Approximate values from a learned model for possibly hypothetical materials:

ML-r²SCAN+rVV10 run on hexagonal VB2(10-12)/cubic PrB6(111) interface finished: contact potential = -0.18 eV